# Output of a DFT surrogate for known or invented materials (not first-principles results)

1. Cl solute in Al at 550 K: ML-r2SCAN free energy of segregation to grain boundaries -1.41 eV
2. Ti in Mo at 800 K: ML-r2SCAN free energy of segregation to grain boundaries -0.10 eV
3. Ge solute in Co at 600 K: ML-r2SCAN free energy of segregation to grain boundaries -0.32 eV
4. Na solute in Ag at 900 K: ML-r2SCAN free energy of segregation to grain boundaries -0.23 eV